Estimates, from a fitted model

# ML-estimated mean atomic volume [Å³]
Ce1 Ho1 Se3: 26
KRe1.8Ir0.2O6: 14.2
Er1 K3 Se7 Ti2: 28
Ge1 O4 Se1 (P1, triclinic): 13.8
Cl8 Cr1 Cs6: 36
F1 O2 Sr1 Y1: 15.3
ZnNaH6Si5N3O: 13.9
Sr₁.₃₄Eu₀.₆₆CoO₄: 13.1
Br13 Cu1 Mo6: 27
Tb₀.₇₅Ce₀.₂₅: 32
La₀.₉₇Ce₀.₀₃: 38
Sr₂Fe₀.₂₁Mn₀.₇₉Te₀.₉₁O₆ (C2/m, monoclinic): 12.9
Te₀.₇Se₀.₃: 31
Al1 Co1 Cs2 F7: 16.5
H2 K3 O10 Pt3 Tb1: 13.5
Cs2 Tm1 V4: 30
EuS0.48O0.52: 22
C1 Ca1 F1 Li1 O3: 12.1
Tb2SrPtO5: 13.6
Cu2 Fe2 Ge1 O7 Rb2: 16.0
Cu1 Li2 O4 V1: 10.5
NdB3Pb2O8: 13.0
Ba1 Co1 Eu1 O4: 14.2
Ta0.03V0.97: 13.9
ZnH₂C₂ClBi₃: 20
Al2 Sb1 Se4 (P4/nnc, tetragonal): 27
Na3 O8 P2 Y1: 12.5
Rb3Mn2O4: 18.3
As2 Bi1 Ca1 Fe1 O7 (I4₁/a, tetragonal): 14.1
Bi2 O10 S1 Tl8: 21
ErCuSb2: 22
Ba3TbZr2O9: 15.3